formula  space group  method  result
Cu9Ge4La  I4/mcm  ML-r2SCAN  plasma frequency 3.29 eV
barium magnesium orthosilicate  P-31c  ML-r2SCAN, quasi-harmonic to first order  mean linear thermal expansion at 300 K by r2SCAN 10.0 10⁻⁶/K
BeMgTe4Zn2  F-43c  ML-r2SCAN+rVV10  formation energy -0.60 eV per atom
ZrGa contact on diamond(100)  -  ML-r2SCAN  interface energy 3.57 J/m²